A V(Ge)⁰ center in tetragonal iron platinum germanide Fe₂PtGe [P4/mmm] (Ge-rich) was studied in ML-r2SCAN, where its E_form equals 0.82 eV.
Within ML-HSE06, a V(O)⁰ center in monoclinic B₂Si₂O₇ [C2/c] (O-rich) is found to have an E_form of 5.52 eV.
A V(B)⁰ center in orthorhombic titanium boride TiB₂ [Cmcm] (B-rich) was studied in ML-r2SCAN, where its E_form equals 2.58 eV.
Within ML-r2SCAN+U, a V(O)⁰ center in orthorhombic MgHPO₃·H₂O [Ama2] (O-rich) is found to have an E_form of 4.31 eV.
Within ML-r2SCAN, a V(O)⁰ center in rhombohedral BaThGe₃O₉ [R3̄] (O-rich) is found to have an E_form of 4.59 eV.
Within ML-r2SCAN+U, a v(Ru)⁰ center in rhombohedral ruthenium vanadium oxide RuVO₃ [R3̄] (Ru-rich) is found to have an E_form of 0.53 eV.
A V(Se)⁰ center in orthorhombic magnesium nickel tin selenide MgNiSnSe₄ [Imma] (Se-rich) was studied in ML-r2SCAN, where its E_form equals 1.82 eV.
A V(O)⁰ center in rhombohedral barium zirconium oxide Ba₂Zr₇O₁₆ [R3̄] (O-rich) was studied in ML-r2SCAN, where its E_form equals 6.22 eV.
Within ML-r2SCAN, a V(Fe)⁰ center in monoclinic iron rhodium arsenide FeRhAs [P2₁/m] (Fe-rich) is found to have an E_form of 0.08 eV.
A V(N)⁰ center in orthorhombic titanium tin nitride Ti₅SnN₂ [Cmmm] (N-rich) was studied in ML-r2SCAN, where its E_form equals 4.24 eV.
Within ML-r2SCAN, a neutral O vacancy in PdNb2O6 [P-31m] (O-rich) is found to have an E_form of 4.04 eV.
Within ML-r2SCAN, a neutral N vacancy in BaZn2MoN4 [Pmn21] (N-rich) is found to have an E_form of 2.63 eV.
Within ML-r2SCAN, a V(Sm)⁰ center in monoclinic intermetallic Sm₄Cu₃Zn₂ [P2/m] (Sm-rich) is found to have an E_form of 2.25 eV.
Within ML-r2SCAN, a neutral O vacancy in LiMg3OsO14 [I-43m] (O-rich) is found to have an E_form of -0.07 eV.
A V(Hf)⁰ center in monoclinic barium hafnium oxide Ba₂HfO₄ [P2₁/c] (Hf-rich) was studied in ML-r2SCAN, where its E_form equals 13.96 eV.
Within ML-r2SCAN, a neutral O vacancy in BiSb31O48 [P1] (O-rich) is found to have an E_form of 2.08 eV.
A V(F)⁰ center in monoclinic strontium europium zinc fluoride Sr₃EuZn₅F₁₈ [C2/c] (F-rich) was studied in ML-r2SCAN, where its E_form equals 4.91 eV.
A V(O)⁰ center in hexagonal cesium gadolinium oxide CsGdO₂ [P6₃/mmc] (O-rich) was studied in ML-r2SCAN, where its E_form equals 6.62 eV.
A neutral Se vacancy in VSe [Pnma] (Se-rich) was studied in ML-r2SCAN, where its E_form equals 3.99 eV.
A V(Ca)⁰ center in tetragonal calcium chromium germanide CaCr₂Ge₂ [I4/mmm] (Ca-rich) was studied in ML-r2SCAN, where its E_form equals 3.36 eV.
Within ML-r2SCAN, a V(S)⁰ center in monoclinic bismuth gallium chromium sulfide BiGaCr₂S₆ [P2₁/m] (S-rich) is found to have an E_form of 2.24 eV.
Within ML-r2SCAN, a V(Ta)⁰ center in orthorhombic tantalum manganese silicide TaMnSi [Ima2] (Ta-rich) is found to have an E_form of 2.92 eV.
A V(P)⁰ center in monoclinic BaNiP₂O₇ [P2₁/c] (P-rich) was studied in ML-r2SCAN+U, where its E_form equals 11.90 eV.
A V(Nb)⁰ center in monoclinic niobium phosphide Nb₇P₄ [C2/m] (Nb-rich) was studied in ML-r2SCAN, where its E_form equals 1.53 eV.
A V(Au)⁰ center in cubic intermetallic MgAuSn [F4̄3m] (Au-rich) was studied in ML-r2SCAN, where its E_form equals 1.57 eV.
A V(O)⁰ center in orthorhombic BiCu₂O₂(AsO₄) [Pnma] (O-rich) was studied in ML-r2SCAN, where its E_form equals 2.06 eV.
A V(S)⁰ center in trigonal sodium magnesium sulfide Na₁₄Mg₂S₉ [P3̄] (S-rich) was studied in ML-r2SCAN+rVV10, where its E_form equals 4.74 eV.
Within ML-r2SCAN, a v(Zn)⁰ center in rhombohedral intermetallic ZrVZn₂ [R3] (Zn-rich) is found to have an E_form of 1.70 eV.
A V(N)⁰ center in monoclinic barium tantalum nitride Ba₃TaN₂ [P2₁/m] (N-rich) was studied in ML-r2SCAN, where its E_form equals 3.39 eV.
Within ML-r2SCAN, a V(O)⁰ center in monoclinic mercury scandium ruthenium oxide Hg₂ScRuO₆ [C2/m] (O-rich) is found to have an E_form of 2.42 eV.
A V(Sn)⁰ center in rhombohedral intermetallic Sc₂CoSn₃ [R3̄m] (Sn-rich) was studied in ML-r2SCAN, where its E_form equals 0.86 eV.
Within ML-r2SCAN+rVV10, a V(Si)⁰ center in orthorhombic barium ruthenium rhodium silicide Ba₂RuRhSi₂ [Imm2] (Si-rich) is found to have an E_form of 3.66 eV.